Estimates for ideal, clean interfaces

[estimated r²SCAN+rVV10] Fm-3m HoS(100) on C2/m Sb2AsS2(20-1) (remark: this method failed a lab check: work of separation): separation work = 1.1 J/m2